Surrogate-model predictions

formula  method  remark  result
Zr₃Te(110) (I4̄)/Mg(0001) (P6₃/mmc)  ML-predicted r2SCAN+rVV10  -  work of interfacial separation 2.33 J m⁻²
NdB₆(111) (Pm3̄m)/Nd₂O₃(0001) (P3̄m1)  ML-predicted r2SCAN+rVV10  this method failed a lab check: work of separation  work of interfacial separation 1.09 J m⁻²
P-6m2 NbN(10-11) on Fm-3m PbSe(111)  ML-predicted r2SCAN+rVV10  this method failed a lab check: work of separation  work of interfacial separation 2.04 J m⁻²
P63/mmc Ta2GaC(0001) on Im-3 IrSb3(110)  ML-predicted r2SCAN+rVV10  this method failed a lab check: work of separation  work of interfacial separation 3.14 J m⁻²
Mg(0001) bonded to TiSi(110)  ML-predicted r2SCAN+rVV10  this method has passed no lab check, and failed one on pairs that react  work of separation (WoS) 1.55 J m⁻²
Cmcm ZrSi(001) on I4/m Nb5Te4(100)  ML-predicted r2SCAN+rVV10  -  work of interfacial separation 1.13 J m⁻²
MoN(101̄0) (P6₃mc)/Sr₂Ru₃O₁₀(101̄) (C2/m)  ML-predicted r2SCAN+rVV10  -  work of interfacial separation 3.59 J m⁻²
Pd(001) on N-ended TaN(0001) (tungsten carbide structure)  ML-predicted r2SCAN+rVV10  this method has passed no lab check, and failed one on pairs that react  work of separation (WoS) 2.58 J m⁻²
LaSb(100) (Fm3̄m)/LaAlO₃(011̄2) (R3̄c)  ML-predicted r2SCAN+rVV10  this method failed a lab check: work of separation  work of interfacial separation 0.96 J m⁻²
Ta₂Si(101) (I4/mcm)/Ba₂OTe(001) (P4/nmm)  ML-predicted r2SCAN+rVV10  this method failed a lab check: work of separation  work of interfacial separation 0.97 J m⁻²
SiSe₂(110) (Ibam)/GaAs(100) (F4̄3m)  ML-predicted r2SCAN+rVV10  -  work of interfacial separation 0.31 J m⁻²
NbIr₃(100) (Pm3̄m)/Ta₂AlC(0001) (P6₃/mmc)  ML-predicted r2SCAN+rVV10  -  work of interfacial separation 6.95 J m⁻²
PdCoO₂(011̄2) (R3̄m)/Lu(0001) (P6₃/mmc)  ML-predicted r2SCAN+rVV10  -  work of interfacial separation 4.34 J m⁻²
Rh(001) on HfC(110) (rock salt structure)  ML-predicted r2SCAN+rVV10  this method has passed no lab check, and failed one on pairs that react  work of separation (WoS) 5.36 J m⁻²
I-42m V3S(110) on Pm-3m MgPd(100)  ML-predicted r2SCAN+rVV10  -  work of interfacial separation 3.25 J m⁻²
Ta₂AlC(0001) (P6₃/mmc)/Ti₂O(011̄1) (P3̄m1)  ML-predicted r2SCAN+rVV10  -  work of interfacial separation 4.34 J m⁻²
Ru(101̄0) (P6₃/mmc)/Fe₃O₄(100) (Fd3̄m)  ML-predicted r2SCAN+rVV10  -  work of interfacial separation 3.55 J m⁻²
Ho(0001) (P6₃/mmc)/GaS(0001) (P6₃/mmc)  ML-predicted r2SCAN+rVV10  this method failed a lab check: work of separation  work of interfacial separation 1.92 J m⁻²
Fm-3m YSb(100) on I-43m Pd16S7(110)  ML-predicted r2SCAN+rVV10  -  work of interfacial separation 2 J m⁻²
MoSi₂(001) (I4/mmm)/ZrTe₃(001) (P2₁/m)  ML-predicted r2SCAN+rVV10  -  work of interfacial separation 0.89 J m⁻²
Hf₅Ge₃(101̄0) (P6₃/mcm)/BaPd(010) (Cmcm)  ML-predicted r2SCAN+rVV10  -  work of interfacial separation 1.87 J m⁻²
P63/mmc Nb2GaC(0001) on I4/mmm Ca4As2O(001)  ML-predicted r2SCAN+rVV10  this method failed a lab check: work of separation  work of interfacial separation 1.58 J m⁻²
Ca₃PN(110) (Pm3̄m)/SrHfO₃(001) (Pnma)  ML-predicted r2SCAN+rVV10  -  work of interfacial separation 0.83 J m⁻²
Ag(100) (Fm3̄m)/PtSi(011) (Pnma)  ML-predicted r2SCAN+rVV10  -  work of interfacial separation 2.12 J m⁻²
NiSi(011) (Pnma)/Pt₂Ge₃(100) (Pnma)  ML-predicted r2SCAN+rVV10  -  work of interfacial separation 2.7 J m⁻²
Sb(0001) bonded to WB(112)  ML-predicted r2SCAN+rVV10  this method has passed no lab check, and failed one on pairs that react  work of separation (WoS) 1.22 J m⁻²
Li₂Te(110) (Fm3̄m)/IrSb₃(110) (Im3̄)  ML-predicted r2SCAN+rVV10  -  work of interfacial separation 0.77 J m⁻²
Ti₅Se₄(110) (I4/m)/HoMg(100) (Pm3̄m)  ML-predicted r2SCAN+rVV10  -  work of interfacial separation 1.78 J m⁻²
CuGaTe₂(110) (I4̄2d)/IrAs₃(110) (Im3̄)  ML-predicted r2SCAN+rVV10  -  work of interfacial separation 1.37 J m⁻²
Co₂Si(001) (Pnma)/MnS(100) (Fm3̄m)  ML-predicted r2SCAN+rVV10  this method failed a lab check: work of separation  work of interfacial separation 1.63 J m⁻²
P6/mmm TaB2(0001) on R-3m B6O(0001)  ML-predicted r2SCAN+rVV10  this method failed a lab check: work of separation  work of interfacial separation 4.55 J m⁻²
TiSi₂(111) (Fddd)/CaCl₂(100) (Pnnm)  ML-predicted r2SCAN+rVV10  this method failed a lab check: work of separation  work of interfacial separation 0.21 J m⁻²